Compound; Symmetry; Method; Formation energy [eV per atom]
BiAl2BO6; No. 15; ML-DFT-r2SCAN; -2.55